{"compound": "CaCr₂S₄", "space_group": "Pnma, No. 62", "method": "ML-r2SCAN+rVV10", "characteristic Debye temperature Θ [K]": 473}
{"compound": "Ho3CuZrS7", "space_group": "P63", "method": "ML-r2SCAN", "characteristic Debye temperature Θ [K]": 309}
{"compound": "Ge₂Te₃", "space_group": "R-3m, No. 166", "method": "ML-r2SCAN+rVV10", "characteristic Debye temperature Θ [K]": 127}
{"compound": "Ba₂Mg₃Cu₄Ga", "space_group": "P-4m2, No. 115", "method": "ML-r2SCAN", "characteristic Debye temperature Θ [K]": 183}
{"compound": "Cs₃Y₃ScSe₈", "space_group": "R-3m, No. 166", "method": "ML-r2SCAN+rVV10", "characteristic Debye temperature Θ [K]": 197}
{"compound": "TbRbGa", "space_group": "P-6m2", "method": "ML-r2SCAN", "characteristic Debye temperature Θ [K]": 150}
{"compound": "Ca₆In₂Hg₆Se₁₅", "space_group": "Immm, No. 71", "method": "ML-r2SCAN+rVV10", "characteristic Debye temperature Θ [K]": 187}
{"compound": "Tb₂Mg₄Ni₂Sb₂Rh₃", "space_group": "P1, No. 1", "method": "ML-r2SCAN", "characteristic Debye temperature Θ [K]": 296}
{"compound": "B12H8O2", "space_group": "P21/c", "method": "ML-r2SCAN+rVV10", "characteristic Debye temperature Θ [K]": 408}
{"compound": "CaMg₆Zr₃Ta₂Au₁₂", "space_group": "P4/mmm, No. 123", "method": "ML-r2SCAN", "characteristic Debye temperature Θ [K]": 224}
{"compound": "BaIr3Zn2", "space_group": "P6/mmm", "method": "ML-r2SCAN", "characteristic Debye temperature Θ [K]": 249}
{"compound": "SrCrSi₂", "space_group": "Pmc2₁, No. 26", "method": "ML-r2SCAN", "characteristic Debye temperature Θ [K]": 422}
{"compound": "Ca2CuGa3", "space_group": "Cm", "method": "ML-r2SCAN", "characteristic Debye temperature Θ [K]": 339}
{"compound": "Ca₂PtInC", "space_group": "P4/mmm, No. 123", "method": "ML-r2SCAN", "characteristic Debye temperature Θ [K]": 291}
{"compound": "Zr4InCoC2", "space_group": "P-6m2", "method": "ML-r2SCAN", "characteristic Debye temperature Θ [K]": 439}
{"compound": "Zr₂GePdPt₃Au₂", "space_group": "I4/mmm, No. 139", "method": "ML-r2SCAN", "characteristic Debye temperature Θ [K]": 255}
{"compound": "LaNi4C4", "space_group": "I4/mmm", "method": "ML-r2SCAN", "characteristic Debye temperature Θ [K]": 464}
{"compound": "WO₂F₂", "space_group": "Cc, No. 9", "method": "ML-r2SCAN+rVV10", "characteristic Debye temperature Θ [K]": 317}
{"compound": "TaReTe", "space_group": "F-43m, No. 216", "method": "ML-r2SCAN", "characteristic Debye temperature Θ [K]": 285}
{"compound": "Pr₁₅NiHg₉RuRh₄", "space_group": "P6₃/mmc, No. 194", "method": "ML-r2SCAN", "characteristic Debye temperature Θ [K]": 169}
{"compound": "La₅In₄Pt", "space_group": "P4/mmm, No. 123", "method": "ML-r2SCAN", "characteristic Debye temperature Θ [K]": 168}
{"compound": "MgIr4Ga3", "space_group": "Pmmm", "method": "ML-r2SCAN", "characteristic Debye temperature Θ [K]": 371}
{"compound": "Ba₂MgAg", "space_group": "Amm2, No. 38", "method": "ML-r2SCAN", "characteristic Debye temperature Θ [K]": 122}
{"compound": "OAlGe", "space_group": "F-43m", "method": "ML-r2SCAN", "characteristic Debye temperature Θ [K]": 452}
{"compound": "Pt2Tl", "space_group": "Pnma", "method": "ML-r2SCAN", "characteristic Debye temperature Θ [K]": 165}
{"compound": "MoMgGa", "space_group": "P-6m2, No. 187", "method": "ML-r2SCAN", "characteristic Debye temperature Θ [K]": 440}
{"compound": "PrY3", "space_group": "Fm-3m", "method": "ML-r2SCAN", "characteristic Debye temperature Θ [K]": 210}
{"compound": "PbSn2Ge", "space_group": "I-42d", "method": "ML-r2SCAN", "characteristic Debye temperature Θ [K]": 190}
{"compound": "Mg2MnSc2S6", "space_group": "C2/m", "method": "ML-r2SCAN", "characteristic Debye temperature Θ [K]": 469}
{"compound": "TiNiRhGa", "space_group": "F-43m", "method": "ML-r2SCAN", "characteristic Debye temperature Θ [K]": 377}
{"compound": "SrCa4Rh5", "space_group": "P4/mmm", "method": "ML-r2SCAN", "characteristic Debye temperature Θ [K]": 274}
{"compound": "ClRu(PO₄)₂", "space_group": "P1, No. 1", "method": "ML-r2SCAN", "characteristic Debye temperature Θ [K]": 422}